Output of a DFT surrogate for possibly hypothetical materials.

[an ML model of the study of a defect (r2SCAN, against HSE06's band edges)] monoclinic FeP4 (C2/c), Si interstitial defect (remark: further charges may be stable): defect formation enthalpy at mid-gap EF under the growth conditions most favourable to the defect = 4.24 eV
[ML-r2SCAN with HSE06 band edges] monoclinic Na5SrTaP4 (Cc), Sr on the Ta site, optimal growth conditions for forming the defect (remark: further charges may be stable): formation energy with the Fermi level at midgap = 2.50 eV